Values estimated by a neural network for known or invented materials

At the ML-r2SCAN meta-GGA level, amorphous Al₂O₃ with a LaPt metal gate, interfacial oxygen 4.5 nm⁻² (remark: a learned potential made the glass; this method failed a lab check) shows a Φm,eff of 3.59 eV.

According to ML-HSE06 hybrid DFT, RbUO₃Br (P2₁/m) has a high-frequency relative permittivity of 3.20.

At the ML-r2SCAN meta-GGA level, amorphous Sb21W22Se57 (remark: a learned potential made the glass) shows a static dielectric constant of 18.6.

According to ML-r2SCAN meta-GGA, Sr2CuCrO3Po (P4/nmm) has an average electron effective mass of 1.74 m0.

According to ML-r2SCAN meta-GGA, Zr on AlGaN2(000-1) has a specific interfacial energy of -3.09 J/m2.

According to ML-r2SCAN meta-GGA, V_Cu (q = 0) in CuZn(SO₄)₂ (P2₁/c) (Cu-rich chemical potentials) has a formation enthalpy of 4.12 eV.

According to ML-r2SCAN+rVV10, monolayer GaTe on Td-MoTe2 has an unrelaxed separation energy per unit area of 0.22 J/m2.

At the ML-r2SCAN+rVV10 level, amorphous Ta-La-O (cation ratio Ta:La = 76:24) (remark: a learned potential made the glass) shows a formation energy per atom of -3.23 eV atom⁻¹.

According to ML-HSE06 hybrid DFT, RhSnF₇ (rhodium tin fluoride) (Pnna) has an estimated energy band gap of 3.52 eV.

At the ML-r2SCAN+rVV10 level, amorphous Bi₃As₂ (remark: a learned potential made the glass) shows a ρ of 7.20 g/cm^3.

According to ML-r2SCAN meta-GGA, Ge₃N₄ (germanium nitride) (P6₃/m) has a low-frequency dielectric constant of 9.8.

At the ML-r2SCAN meta-GGA level, Ca₂LaMnC₄ (calcium lanthanum manganese carbide) (C2/m) shows a G of 34.4 GPa.

At the ML-r2SCAN meta-GGA level, Na₂PdN (sodium palladium nitride) (P3₁12) shows a G of 19.1 GPa.

According to ML-HSE06+SOC, InAs/Al0.375Ga0.625Sb on InAs0.125P0.875(001) (remark: this method failed a lab check) has a valence band offset of InAs with respect to Al₀.₃₇₅Ga₀.₆₂₅Sb of -0.56 eV.

At the ML-BEEF-vdW, on RPBE's structures level, the (1 0 3) facet of W-Ir-Tl compound WIr₈Tl (I4/mmm) shows a ΔE_CO* (BEEF-vdW) of -1.94 eV.

At the ML-r2SCAN+U+rVV10 level, Fr₄MnCl₆ (francium manganese chloride) (I4/mmm) shows an average electron effective mass of 0.40 m0.